Task: estimate the ML-r2SCAN with hybrid band edges result for the interface between a-GaBO3 and GaN (remark: a learned potential made the glass; this method failed a lab check).
Answer: electron barrier height 2.04 eV

Q: What does ML-r2SCAN+rVV10 give for monoclinic Na2PuSbSe4 (P2/m)?
A: The isotopically pure average lattice thermal conductivity at 300 K (r2SCAN, BTE) is 1.57 W/(m·K).